Rough figures, taken from calculations and perturbed at random

Within approximate HSE06, a vacant C site beside Ga substituting for Si in 4H-SiC is found to have a binding energy (positive if they attract) (Ga_Si(-1) + v_C(+2) → Ga_Si–v_C(+1)) of 2.07 eV.